Machine-learning estimates, not calculations

* CuSe$_{2}$ (010)/CuAl (001) stack: ML-r2SCAN+rVV10 ideal work of separation 1.7 J m-2
* Hf$_{2}$Ge (112)/HfB$_{2}$ (0001) stack: ML-r2SCAN+rVV10 ideal work of separation 4.97 J m-2
* I4/mmm VNi3(001) on Fm-3m SrF2(110): ML-r2SCAN+rVV10 (remark: this method failed a lab check: work of separation) ideal work of separation 0.77 J m-2
* Co$_{2}$Si (100)/Ho (10-10) stack: ML-r2SCAN+rVV10 ideal work of separation 4.29 J m-2
* PrOCl (001)/BaNb$_{2}$O$_{6}$ (021) stack: ML-r2SCAN+rVV10 ideal work of separation 0.45 J m-2
* PbI$_{2}$ (0001) [4H polytype]/cubic C (111) stack: ML-r2SCAN+rVV10 ideal work of separation 0.58 J m-2
* F-43m VFeSb(110) on F-43m AlP(110): ML-r2SCAN+rVV10 ideal work of separation 2.53 J m-2
* Au (111)/Ag$_{3}$Sn (001) stack: ML-r2SCAN+rVV10 ideal work of separation 1.84 J m-2
* Os (0001)/TaS$_{2}$ (0001) stack: ML-r2SCAN+rVV10 ideal work of separation 1.98 J m-2
* Zr$_{3}$AlN (001)/V$_{2}$GaC (0001) stack: ML-r2SCAN+rVV10 ideal work of separation 3.79 J m-2
* Pnma Fe3C(010) on Pm-3m LuPd(100): ML-r2SCAN+rVV10 ideal work of separation 3.27 J m-2
* ZrW$_{2}$ (111)/ThTe (110) stack: ML-r2SCAN+rVV10 ideal work of separation 3.07 J m-2
* Pnnm Ti2Se(100) on R3m NiS(02-21): ML-r2SCAN+rVV10 ideal work of separation 3.2 J m-2
* Pd(111) on In2O3(01−12) (corundum structure): ML-r2SCAN+rVV10 (remark: this method failed a lab check: a work of adhesion's change between two substrates) ideal work of separation 1.8 J m-2
* I4/mcm CuAl2(110) on C2/m CoGe(110): ML-r2SCAN+rVV10 ideal work of separation 3.26 J m-2
* I4/mmm In(110) on Fd-3m Si(111): ML-r2SCAN+rVV10 (remark: this method failed a lab check: work of separation) ideal work of separation 1.85 J m-2
* Fm-3m Al(110) on Pm-3m FeNi3(110): ML-r2SCAN+rVV10 ideal work of separation 4.42 J m-2
* Hf$_{2}$Ge (101)/MgGeAs$_{2}$ (110) stack: ML-r2SCAN+rVV10 (remark: this method failed a lab check: work of separation) ideal work of separation 1.85 J m-2
* Zr (10-11)/NaErS$_{2}$ (0001) stack: ML-r2SCAN+rVV10 (remark: this method failed a lab check: work of separation) ideal work of separation 1.23 J m-2
* P4132 Ta3Al2C(110) on Pm-3m SrHg(110): ML-r2SCAN+rVV10 ideal work of separation 2.12 J m-2
* TaAs$_{2}$ (20-1)/VTc (111) stack: ML-r2SCAN+rVV10 ideal work of separation 3.46 J m-2
* ScB$_{2}$ (10-11)/NiS (11-20) stack: ML-r2SCAN+rVV10 ideal work of separation 2.42 J m-2
* HgIn (11-20)/GaAs (100) stack: ML-r2SCAN+rVV10 (remark: this method failed a lab check: work of separation) ideal work of separation 1.27 J m-2
* R-3m SrSn2As2(0001) on Fm-3m Rh(111): ML-r2SCAN+rVV10 ideal work of separation 2.18 J m-2
* InSe (0001) [P6$_{3}$/mmc]/KN$_{3}$ (100) stack: ML-r2SCAN+rVV10 ideal work of separation 0.22 J m-2
* Pnma Pd3B(010) on Cmcm Hf3AlN(001): ML-r2SCAN+rVV10 ideal work of separation 3.93 J m-2
* ScAl$_{3}$ (100)/NiAl (110) stack: ML-r2SCAN+rVV10 ideal work of separation 2.84 J m-2
* MoB$_{2}$ (10-14)/PtCoO$_{2}$ (0001) stack: ML-r2SCAN+rVV10 ideal work of separation 5.18 J m-2
* Nb$_{3}$Pt (111)/InN (0001)A stack: ML-r2SCAN+rVV10 (remark: this method failed a lab check: work of separation) ideal work of separation 4.21 J m-2
* MnO$_{2}$ (100)/hexagonal Si$_{3}$N$_{4}$ (11-20) stack: ML-r2SCAN+rVV10 ideal work of separation 2.43 J m-2
* AgScO$_{2}$ (01-12)/MgCN$_{2}$ (01-12) stack: ML-r2SCAN+rVV10 ideal work of separation 0.95 J m-2
* Pm-3m FeNi3(110) on Ama2 Sr2SnS4(100): ML-r2SCAN+rVV10 (remark: this method failed a lab check: work of separation) ideal work of separation 1.52 J m-2